Estimated by a model fitted to DFT

Within estimated r²SCAN+rVV10, a fcc Cu (110)/tetragonal BaHfN<sub>2</sub> (001) junction (remark: this method failed a lab check: work of separation) is found to have a work of separation of 1.1 J/m2.

a tetragonal CaHI (001)/cubic GaP (111)B junction was studied in estimated r²SCAN+rVV10, where its work of separation equals 0.2 J/m2.

an orthorhombic Zr<sub>3</sub>AlN (001)/hexagonal La (0001) junction was studied in estimated r²SCAN+rVV10, where its work of separation equals 2.3 J/m2.

P63/mcm Ti5Si3(10-10) on P63/mmc Pt2B(0001) was studied in estimated r²SCAN+rVV10, where its work of separation equals 4.8 J/m2.